Estimates, from a fitted model

Columns: ML-estimated Debye temperature [K]; ML-estimated melting temperature [kelvin]
CaNi10Ru2 (P42/nnm) | 400 1500
LaP2Rh3 | 350 1800
SnGeAu5 (P4/mmm) | 130 770
potassium chromium phosphide (K2Cr3P3) | 280 1400
Y-La-Ga compound YLa2Ga | 180 1200
Nb-V compound Nb3V | 280 2200
calcium cerium oxide (CaCeO3) | 450 2200
zirconium nickel phosphide (ZrNiP) | 450 2000
SrSi3 | 410 1200
CeW2Si2C | 360 2200
Ce0.85La0.15Zn0.8Sb2 | 230 1500
manganese aluminum carbide (Mn2AlC) | 590 1600
copper potassium nickel selenide (Cu0.285K0.665Ni1.86Se2) | 200 1100
SrAg2GeSe4 | 180 1100
AsCeSi2 | 330 1600
CaV2As2 | 310 1800
gold platinum telluride (Au0.43Pt0.57Te2) | 190 1100
Cr2SiW3O10 | 480 1900
Sr-Bi-Pt compound SrBiPt | 180 1500
strontium rhodium silicide (SrRhSi3) | 360 1500
NB2C | 1300 1900
NaPrSe1.99O0.01 | 240 1600
La-Ta compound LaTa (#225) | 160 1600
Hf-Al-V compound HfAl4V2 | 510 1800